Machine-learning estimates, not calculations

Task: estimate the surrogate r²SCAN+rVV10 result for Fm-3m Ir(100) on Fm-3m Au(100).
Answer: interfacial work of separation 3.52 J/m2